Machine-learning estimates, not calculations

HfSiO4 (space group I41/amd), C_Si-Ni_i complex / estimated HSE06 (remark: shallow levels aren't counted) / CBM-referenced depth of ε(+2/+1): 4.58 eV
germanium, nearest-neighbour pair of the S_Ge substitutional defect and substitutional Ag on the Ge site / ML-estimated HSE06 (remark: shallow levels aren't counted) / 0/-1 transition level relative to the CBM (downward): 0.16 eV
beta-Si3N4, complex of Br at a site normally held by N and the Hf-on-Si substitution at nearest-neighbour separation / ML-predicted HSE06 (remark: shallow levels aren't counted) / energy of the +1/0 transition below the conduction band bottom: 2.68 eV
CaF2 (space group Fm-3m), N interstitial and the In-on-Ca substitution side by side / ML-HSE06 (remark: shallow levels aren't counted) / E_C − ε(+1/0): 5.8 eV